Estimates from a network trained on simulations for materials that may not exist

[ML-r2SCAN+U+rVV10 and HSE06] RuSN4·5H2O (space group P-1): total (electronic + ionic) dielectric constant = 5.24
[ML-r2SCAN+U and HSE06] CoAl3O4F4 (space group Pmm2, no. 25): total (electronic + ionic) dielectric constant = 7.5
[ML-r2SCAN] Ba3SrCa2W2O12 (space group P1, no. 1): total (electronic + ionic) dielectric constant = 26.5
[ML-r2SCAN+U+rVV10, with HSE06's ε∞] Al3BO6 (space group P-1, no. 2): total (electronic + ionic) dielectric constant = 7.7
[ML-r2SCAN] Ba5Al2P6 (space group Pbam, no. 55): total (electronic + ionic) dielectric constant = 16.2
[ML-r2SCAN] Ba6Sc3V13Cu4O47 (space group P21/c): total (electronic + ionic) dielectric constant = 12.9
[ML-r2SCAN] Ta2NiRuSn2 (space group I-42d, no. 122): total (electronic + ionic) dielectric constant = 31.1
[ML-r2SCAN] barium ozonide (BaO6) (space group P4_12_12, no. 92): total (electronic + ionic) dielectric constant = 9.5
[ML-r2SCAN] C16H14INO (space group P2_1, no. 4): total (electronic + ionic) dielectric constant = 3.99
[ML-r2SCAN] Na8GeO6 (space group P6_3cm, no. 185): total (electronic + ionic) dielectric constant = 6.43
[ML-HSE06] Al2BaZrO6 (space group P2_1/c, no. 14): total (electronic + ionic) dielectric constant = 14.4
[ML-r2SCAN+U and HSE06] Ce3(BO3)2Cl3 (space group P63/m): total (electronic + ionic) dielectric constant = 14.2
[ML-r2SCAN and r2SCAN+rVV10] Ag3ScCl6 (space group R-3): total (electronic + ionic) dielectric constant = 8.8
[ML-r2SCAN+U+rVV10 and PBEsol+U] ScSe3 (space group C2/m, no. 12): total (electronic + ionic) dielectric constant = 16.3
[ML-r2SCAN+U and HSE06] ZnFe3O8 (space group P1, no. 1): total (electronic + ionic) dielectric constant = 17.0
[ML-r2SCAN] As5Ir9Se22S2 (space group R3): total (electronic + ionic) dielectric constant = 18.3
[ML-r2SCAN, with HSE06's ε∞] C7H8O9PbS (space group P-1, no. 2): total (electronic + ionic) dielectric constant = 7.2
[ML-r2SCAN+U and HSE06] Co8Ru2O5(AsO4)4 (space group C2, no. 5): total (electronic + ionic) dielectric constant = 9.8
[ML-PBE0] CsC2 (space group I4/mmm, no. 139): total (electronic + ionic) dielectric constant = 6.7
[ML-r2SCAN and r2SCAN+rVV10] Rb2BaSe4 (space group C2/m): total (electronic + ionic) dielectric constant = 7.8
[ML-r2SCAN] Mg10Zn2Cd5Hg3S20 (space group I-42m): total (electronic + ionic) dielectric constant = 8.8
[ML-r2SCAN and HSE06] monoclinic KGW: total (electronic + ionic) dielectric constant = 12.9
[ML-r2SCAN] Sr7CaMg8Sn8O32 (space group P-1, no. 2): total (electronic + ionic) dielectric constant = 14.5
[ML-r2SCAN0] rubidium fluoride (RbF) (space group Fm-3m, no. 225): total (electronic + ionic) dielectric constant = 5.83
[ML-PBEsol+U] ZrSnO3 (space group I4/m, no. 87): total (electronic + ionic) dielectric constant = 22.1
[ML-PBEsol+U] Ca2OsO4 (space group Pbca, no. 61): total (electronic + ionic) dielectric constant = 15.6
[ML-r2SCAN and r2SCAN+rVV10] Ba2GePbSe4 (space group P-3, no. 147): total (electronic + ionic) dielectric constant = 20.0
[ML-r2SCAN] NaBaB3S6 (space group P63): total (electronic + ionic) dielectric constant = 6.9
[ML-r2SCAN] Sn2Al2O5 (space group Ima2): total (electronic + ionic) dielectric constant = 19.4
[ML-r2SCAN and r2SCAN+rVV10] NpSnBr6 (space group C2/m): total (electronic + ionic) dielectric constant = 15.1
[ML-r2SCAN+rVV10, with HSE06's ε∞] germanium monoselenide (GeSe) (space group P6_3mc, no. 186): total (electronic + ionic) dielectric constant = 10.9
[ML-HSE06] Zn2Ge2TeSe3 (space group R3m, no. 160): total (electronic + ionic) dielectric constant = 28.8